{"formula": "Yb3V2Cr6Au9", "sg": "P3m1", "case": "(11-22) surface", "xc": "ML-r²SCAN", "electron work function [eV]": 3.9}
{"formula": "Na4In3AlS8", "sg": "R-3m", "case": "interstitial F", "xc": "an ML model of the study of a defect (r2SCAN+rVV10, against HSE06's band edges)", "remark": "further charges may be stable", "defect formation energy E_f (EF at midgap, most favorable chemical potentials) [eV]": 1.8}
{"formula": "orthorhombic Sn2SSe", "sg": "#26", "xc": "ML-r2SCAN+rVV10", "enthalpy of formation [eV atom⁻¹]": -0.5}
{"formula": "orthorhombic SrSnO3", "sg": "#62", "case": "point defect Mg(Sn)", "xc": "ML-r2SCAN with HSE06 band edges", "remark": "further charges may be stable", "(0/-1) thermodynamic transition level above the valence band edge [eV]": 0.9}
{"formula": "triclinic Fr3Bi3P3AtO16", "sg": "#2", "case": "neutral point defect V(P), phosphorus-rich environment", "xc": "ML-r²SCAN", "ΔEf [eV]": 11.1}
{"formula": "Ni2B/InAlAs2(001) interface", "xc": "ML-r²SCAN", "interface energy per unit area [J/m^2]": 1.3}
{"formula": "monoclinic Zr11Al4Zn4", "sg": "#8", "xc": "ML-r2SCAN+rVV10", "predicted bandgap energy [eV]": 0.0}
{"formula": "ZrB12/ZnSe(001) interface", "xc": "ML-r2SCAN with HSE06 band edges", "remark": "this method failed a lab check", "electron Schottky barrier [eV]": 0.8}
{"formula": "hexagonal LaCl3", "sg": "#176", "xc": "ML-r2SCAN+rVV10", "hole effective mass [m_e]": 2.5}
{"formula": "trigonal CaZn2RuH8", "sg": "#164", "xc": "ML-r²SCAN", "CBM effective mass [m_e]": 0.7}
{"formula": "CuGaP2Cl4", "sg": "Ccce", "xc": "ML-r2SCAN+rVV10", "CBM effective mass [m_e]": 5}
{"formula": "tetragonal ScVBi2", "sg": "#141", "xc": "ML-r²SCAN", "bulk modulus K [GPa]": 63}
{"formula": "monoclinic KOsONCl5", "sg": "#11", "xc": "ML-r²SCAN", "ε∞ (r2SCAN)": 3.7}
{"formula": "Cd2In", "sg": "Fm-3m", "case": "(111) surface", "xc": "ML-r²SCAN", "electron work function [eV]": 3.9}
{"formula": "monoclinic IrCO4", "sg": "#6", "xc": "ML-r²SCAN", "predicted bandgap energy [eV]": 0.0}
{"formula": "amorphous SiO2/HfO2 with an oxide layer of 75% Sc and 25% Mo", "xc": "ML-r²SCAN", "remark": "a learned potential made the glass; this method failed a lab check; the HfO2 is largely crystalline", "ΔVt [V]": -0.15}